Estimates, from a fitted model

Columns: ML-estimated melting point [K]; ML-estimated hardness [gigapascals]; ML-estimated compression modulus [GPa]
Cl₇K₂Sb: 677 0.68 12.7
Ca5Li3: 676 0.370 15.9
INi₂ (space group Fd3̄m): 1134 2.23 58
Ce3InC0.934O0.005N0.02: 1517 3.23 59
Ru₃PtO₈ (ruthenium platinum oxide): 1662 16.0 277
PrBeBr₅ (praseodymium beryllium bromide): 744 1.08 22.0
HgNb₂Cl₁₂ (mercury niobium chloride): 498 0.98 12.9
Cu3Bi5: 627 1.97 48.0
Ta₂ZnI₁₂ (tantalum zinc iodide): 640 0.97 11.3
CuPbS₃ (copper lead sulfide): 863 1.65 41.4
BaMg3: 905 1.67 25.0
CsTaO₃ (cesium tantalum oxide): 1673 4.96 65
Cs2Zn3O4: 1375 3.27 63
KHoNb₃F₁₉ (potassium holmium niobium fluoride): 635 2.31 21.0
LaCr₂Ge₂ (lanthanum chromium germanide): 1572 4.28 86
PAuSe4: 657 1.11 14.9